We used a machine-learned model to estimate what the named method would give for every value below; these are not calculations or measurements. Some random noise has been added.

We report the surrogate HSE06 complex binding energy (positive if bound) for neutral pair from neutral constituents for a Zn interstitial paired with a Sc interstitial in tetragonal strontium titanium oxide (I4/mcm) as -0.2 eV.
If surrogate r2SCAN+rVV10 is used for a layer of antimony(0001) on a substrate of nickel germanide (011) with H at an areal density of 11.9 nm^-2 sandwiched between them (remark: this method has passed no lab check, and failed one on pairs that react), the resulting relaxed film-substrate work of separation is 0.4 J m⁻².
For the N_i defect at an interface site in the platinum/germanium(111) stack (remark: an idealized interface), the segregation energy (energy change on moving the dopant from inside the semiconductor to its most stable interface site) at the surrogate r2SCAN level of theory is about -2.2 eV.
Within the surrogate r2SCAN approximation, the interfacial dopant segregation energy for substitutional Be on the Si site at the buried interface of sodium-covered silicon(110) (remark: an idealized interface) takes the value -1.4 eV.
For a system consisting of a silicon atom occupying a nitrogen lattice site complexed with an antimony atom occupying a nitrogen lattice site in zinc-blende boron nitride, the surrogate HSE06 association energy for neutral defects (energy cost of separating the pair) is 2.3 eV.
The surrogate HSE06 number for the E_bind (neutral defects, energy released on pairing) of a substitutional Pt dopant neighboring an interstitial W atom in elemental silicon-I is 1.66 eV.
We report the surrogate HSE06 E_bind (neutral defects, positive if bound) for the C–N complex (C_Cd–N_Te) in zinc-blende cadmium telluride (F-43m, #216) as 3.94 eV.
If surrogate r2SCAN is used for the N interstitial at the interface of SiGe(001) with an overlayer of vanadium tetraphosphide (remark: an idealized interface), the resulting interfacial segregation energy (energy at the preferred interface site, taking the semiconductor interior as zero) is -1.7 eV.
For the (Zrᵢ + Fe_Ge) complex in zinc-blende Si₀.₅Ge₀.₅ (ordered alloy), the surrogate HSE06 binding energy (positive if bound) for neutral pair from neutral constituents is 2.2 eV.
Within the surrogate r2SCAN approximation, the segregation energy (negative when the best interface site is more stable than a site inside the semiconductor) for one F atom in an interstitial position at the interface that germanium(111) forms with niobium (remark: an idealized interface) takes the value -1.8 eV.
Result for a pair made of an arsenic-for-hafnium substitution and an aluminum-for-hafnium substitution in hafnon (HfSiO4), surrogate HSE06 level, binding energy (positive if they attract) (between neutral defects): 4.6 eV.
